1. PIrGe2 [Pmn21], (101) surface: ML-RPBE DFT-RPBE adsorption energy E_ads of H -0.37 eV
2. Ti7Nb2N10O [F-43m], (100) surface: ML-RPBE DFT-RPBE adsorption energy E_ads of O -0.02 eV
3. (101)-oriented Ca₃Zn₂P₄ surface [C2/m]: ML-r2SCAN meta-GGA ΔE_H₂O* (r2SCAN) -0.77 eV
4. SiPt3 [I4/mmm], (112) surface: an ML model of the study of adsorption in HSE06 (starting from r²SCAN's structures) HSE06-calculated hydrogen adsorption energy ΔE_H -0.66 eV
5. (114)-oriented Ti₅InTe₂ surface [I4/mmm]: ML-r2SCAN meta-GGA DFT-r2SCAN adsorption energy of atomic hydrogen -1.30 eV
6. (110)-oriented Rh₂GeP surface [Pmc2₁]: ML-RPBE ΔE_ads(OOH) at the RPBE level 3.19 eV
7. (010)-oriented KP₅ surface [Pmc2₁]: an ML model of the study of adsorption in HSE06+D4 (starting from r²SCAN+rVV10's structures) E_ads of CO (HSE06+D4) -0.24 eV
8. (001)-oriented Ti₈Mn₄Au₃ surface [P-42₁m]: an ML model of the study of adsorption in HSE06 (starting from r²SCAN's structures) OH adsorption energy (HSE06) -1.96 eV